Predictions of a model fitted to DFT for known or invented materials (not calculations)

1. crystalline Mo3ZrN4/amorphous ZrO2 stack, with 2 O/nm² at the interface: ML-r2SCAN meta-GGA (remark: a learned potential made the glass; this method failed a lab check) effective work function 4.18 eV
2. Rh3W/amorphous ZrO2 stack: ML-r2SCAN meta-GGA (remark: a learned potential made the glass; this method failed a lab check) effective work function 4.51 eV